# Learned estimates of DFT results for materials that may not exist (not simulated directly)

According to ML-r2SCAN meta-GGA, Cr₂Mo₈Ta (C2/m) has a lowest plasmon of 11.3 eV.
At the ML-r2SCAN meta-GGA level, BaSc6SnSe (Fm-3m) shows a lowest plasmon of 12.4 eV.